Task: estimate the ML-DFT-r2SCAN result for amorphous SiO2/HfO2 with an oxide layer of 75% Mg and 25% Tc (remark: a learned potential made the glass; this method failed a lab check; the HfO2 is largely crystalline).
Answer: ΔVt -0.326 V